Compound & Space group & System & Theory & Remark & Result \\
\hline
SrY₂S₄ & Pnma, No. 62 & - & ML-r2SCAN meta-GGA & - & CBM effective mass 0.6 mₑ \\
Ag3Au5In & C2/m & (100) surface & an ML model of the study of adsorption in HSE06+D4 (starting from r²SCAN's structures) & - & ΔE_ads(OH) at the HSE06-D4 level 0.5 eV \\
β-AlGaO3/β-Al0.5In0.25Ga1.25O3 on β-In0.25Ga1.75O3(001) & - & - & an ML model of a dielectric-dependent hybrid + spin-orbit coupling & this method failed a lab check & valence band offset of β-AlGaO₃ with respect to β-Al₀.₅In₀.₂₅Ga₁.₂₅O₃ -0.1 eV \\
melt-quenched amorphous gallium-arsenic-sulfur (9 at.% Ga, 14 at.% As and 77 at.% S) & - & - & an ML model of a learned potential & - & mass per unit volume 2.6 g/cm³ \\
orthorhombic GdAlO₃(100) with a cubic RbI(110) overlayer, fit 2 & - & - & ML-r²SCAN+rVV10 with HSE06 band edges & 4f levels left out & valence band offset of RbI with respect to GdAlO₃ 1.1 eV \\
Cu₂CdSnSeS₃ & Cm, No. 8 & point defect Nᵢ & an ML model of the study of a defect (r²SCAN, against HSE06's band edges) & further charges may be stable & defect formation enthalpy at mid-gap E_F under the growth conditions most favourable to the defect 3.8 eV \\
Na₃SbO₄ (10-2) & P2/c, No. 13 & - & ML-r2SCAN meta-GGA & - & VBM depth below vacuum 5.1 eV \\
Si(100) contacted by V₂B₃ & - & - & ML-r²SCAN with HSE06 band edges & this method failed a lab check & φ_Bn 0.5 eV \\
NaTi₂Si₂Sn₄Mo₂As₉ & P4/nmm, No. 129 & - & ML-r2SCAN meta-GGA & - & bulk modulus B 70 GPa \\
MgGa₂TiN₄ & I-42m, No. 121 & - & ML-r2SCAN meta-GGA & - & electronic contribution to the dielectric constant from r2SCAN 5.8 \\
Lu₃As₅O₁₂ & I-43m, No. 217 & - & ML-r2SCAN meta-GGA & - & electronic contribution to the dielectric constant from r2SCAN 4.1 \\
Cu₂FeSc₂O₆ & P2/m, No. 10 & - & ML-r²SCAN+U and HSE06 & - & ε_∞ 4.6 \\